Estimates, from a fitted model

# ML-estimated Debye temperature [kelvins]
RbKMoH₄O₆ = 249
Ta₄In₂₀Se = 183
NbMnY4 [F-43m] = 231
CrNiSn = 310
VCrSi = 606
Nd₂Ta₆Zn₇Si₅Pd₃ = 327
Re₀.₅₁Mo₀.₄₉ = 377
Ba2YCu2.91Ni0.09O6.85 = 400